Values estimated by a neural network (not first-principles results):

ML-r2SCAN with HSE06 band edges run on ZrFe2 on AlGaN2(000-1) (remark: this method failed a lab check) finished: n-SBH = 1.61 eV
ML-r2SCAN with HSE06 band edges run on TiC on O-terminated diamond(111) (remark: this method failed a lab check) finished: n-SBH = 3.64 eV
ML-r2SCAN with HSE06 band edges run on Mo/ZnO(000-1) contact (remark: this method failed a lab check) finished: n-SBH = 0.16 eV
ML-r2SCAN with HSE06 band edges run on LaPd3/AlGaAs2(110) contact (remark: this method failed a lab check) finished: n-SBH = 0.97 eV
ML-r2SCAN with HSE06 band edges run on PdAs2 on SiGe(110) (remark: this method failed a lab check) finished: n-SBH = 0.75 eV
ML-r2SCAN with HSE06 band edges run on InP3 on AlSb(001) (remark: this method failed a lab check) finished: n-SBH = 0.93 eV
ML-r2SCAN with HSE06 band edges run on Hf2Au on ZnO(000-1) (remark: this method failed a lab check) finished: n-SBH = -0.11 eV
ML-r2SCAN with HSE06 band edges run on NbO/diamond(001) contact (remark: this method failed a lab check) finished: n-SBH = 4.08 eV
ML-r2SCAN with HSE06 band edges run on YC2/GaAs(001) contact (remark: this method failed a lab check) finished: n-SBH = 0.41 eV
ML-r2SCAN with HSE06 band edges run on ScNiSi/AlSb(110) contact (remark: this method failed a lab check) finished: n-SBH = 0.81 eV
ML-r2SCAN with HSE06 band edges run on NbIr on AlGaN2(000-1) (remark: this method failed a lab check) finished: n-SBH = 1.58 eV
ML-r2SCAN with HSE06 band edges run on ScIr2/InP(001) contact (remark: this method failed a lab check) finished: n-SBH = 0.19 eV
ML-r2SCAN with HSE06 band edges run on YCu2/GaP(110) contact (remark: this method failed a lab check) finished: n-SBH = 1.10 eV
ML-r2SCAN with HSE06 band edges run on La5Si3 on α-Ga2O3(0001) (remark: this method failed a lab check) finished: n-SBH = -0.01 eV
ML-r2SCAN with HSE06 band edges run on Ag/α-Ga2O3(0001) contact (remark: this method failed a lab check) finished: n-SBH = 1.93 eV
ML-r2SCAN with HSE06 band edges run on YIn/Si(110) contact, with segregated Bi (remark: this method failed a lab check) finished: n-SBH = 0.36 eV
ML-r2SCAN with HSE06 band edges run on Ta2Ni/Ge(001) contact (remark: this method failed a lab check) finished: n-SBH = 0.57 eV
ML-r2SCAN with HSE06 band edges run on ScSn2/AlAs(110) contact (remark: this method failed a lab check) finished: n-SBH = 0.69 eV
ML-r2SCAN with HSE06 band edges run on HfIr3/Ge(110) contact (remark: this method failed a lab check) finished: n-SBH = 0.53 eV
ML-r2SCAN with HSE06 band edges run on CoSn2/Ge(110) contact (remark: this method failed a lab check) finished: n-SBH = 0.64 eV
ML-r2SCAN with HSE06 band edges run on TiSb2/AlN(000-1) contact (remark: this method failed a lab check) finished: n-SBH = 2.38 eV
ML-r2SCAN with HSE06 band edges run on Ti4P3 on GaN(10-10) (remark: this method failed a lab check) finished: n-SBH = 0.76 eV
ML-r2SCAN with HSE06 band edges run on Sc3In/Si(111) contact (remark: this method failed a lab check) finished: n-SBH = 0.20 eV
ML-r2SCAN with HSE06 band edges run on VPt2/InAlAs2(001) contact (remark: this method failed a lab check) finished: n-SBH = 0.65 eV
ML-r2SCAN with HSE06 band edges run on TaSn2 on GaN(10-10) (remark: this method failed a lab check) finished: n-SBH = 0.87 eV
ML-r2SCAN with HSE06 band edges run on La2Sn5/AlGaN2(10-10) contact (remark: this method failed a lab check) finished: n-SBH = 1.89 eV
ML-r2SCAN with HSE06 band edges run on LaNi3/Si(001) contact (remark: this method failed a lab check) finished: n-SBH = 0.30 eV
ML-r2SCAN with HSE06 band edges run on Pd2Si/AlAs(001) contact (remark: this method failed a lab check) finished: n-SBH = 0.99 eV
ML-r2SCAN with HSE06 band edges run on ErBi on O-terminated diamond(001) (remark: this method failed a lab check; 4f levels left out) finished: n-SBH = 3.39 eV
ML-r2SCAN with HSE06 band edges run on Ta/AlGaN2(0001) contact (remark: this method failed a lab check) finished: n-SBH = 1.23 eV
ML-r2SCAN with HSE06 band edges run on La2Ni3/4H-SiC(0001) contact (remark: this method failed a lab check) finished: n-SBH = 1.20 eV
ML-r2SCAN with HSE06 band edges run on ErPt2/Si(111) contact, with segregated In (remark: this method failed a lab check; 4f levels left out) finished: n-SBH = 0.63 eV